ML-r2SCAN+rVV10 gives CoPd8 intermetallic in C2 a FM stabilisation energy against the most favourable competing order of 31 meV per magnetic atom.
ML-r2SCAN predicts that the titanium vanadium nitride Ti7V6N13 in R-3 has a FM stabilisation energy against the most favourable competing order of -114 meV per magnetic atom.
ML-r2SCAN gives the iron gallium antimonide Fe3GaSb4 in P-3m1 a FM stabilisation energy against the most favourable competing order of -30 meV per magnetic atom.
ML-r2SCAN predicts that the copper aluminum oxide CuAl5O9 in P321 has a FM stabilisation energy against the most favourable competing order of -4 meV per magnetic atom.
ML-r2SCAN gives Cs4In2Cr3HfSb2Se16 in C2 a FM stabilisation energy against the most favourable competing order of -3 meV per magnetic atom.
ML-r2SCAN predicts that CeZr2Zn5AsRh2 in P-62m has a FM stabilisation energy against the most favourable competing order of 0 meV per magnetic atom.
ML-r2SCAN+U+rVV10 gives Pb3Fe4Nb6O24 in P-1 a FM stabilisation energy against the most favourable competing order of -55 meV per magnetic atom.
ML-HSE06 gives SbCr2InO6 in C2/c a FM stabilisation energy against the most favourable competing order of -24 meV per magnetic atom.